Q: What does ML-DFT (r2SCAN) give for the (114) face of Ba1 O2 Zn1 (C2, #5)?
A: The surface formation energy is 0.86 J/m^2.

Task: estimate the ML-DFT (r2SCAN) result for HfRh₃/O-terminated diamond (111).
Answer: interfacial energy -3.57 J/m^2

Q: What does ML-r2SCAN with hybrid band edges give for a-Nb₀.₅Ti₀.₅O₁.₆₄N₀.₄₁ on top of GaSb (remark: a learned potential made the glass; this method failed a lab check)?
A: The conduction band offset (CBO, Nb₀.₅Ti₀.₅O₁.₆₄N₀.₄₁ minus GaSb) is 0.47 eV.

Task: estimate the ML-DFT (r2SCAN) result for the (101) face of Cs4 P2 Se9 (C2/c, #15).
Answer: IP 4.47 eV

Q: What does ML-HSE06 + spin-orbit coupling give for the junction between AlₓGa₁₋ₓN (x = 0.1875) and In₀.₁₂₅Al₀.₅Ga₀.₃₇₅N, strained to In₀.₁₂₅Ga₀.₈₇₅N (0001) (remark: this method failed a lab check)?
A: The CBM of In₀.₁₂₅Al₀.₅Ga₀.₃₇₅N relative to Al₀.₁₈₇₅Ga₀.₈₁₂₅N is 0.02 eV.

Q: What does ML-r2SCAN+rVV10 give for a film of MgF₂ (110) on BaCeO₃ (010), lattice match 4 (remark: this method failed a lab check)?
A: The ideal work of separation is 1.03 J/m^2.

Q: What does ML-DFT (r2SCAN) give for Ni1 Si1 Sr2 (P2₁/m, #11)?
A: The shear modulus G is 17.0 GPa.

Task: estimate the ML-DFT (r2SCAN) result for Au3 In1 W4 (Pmmm, #47).
Answer: estimated band gap E_g 0.00 eV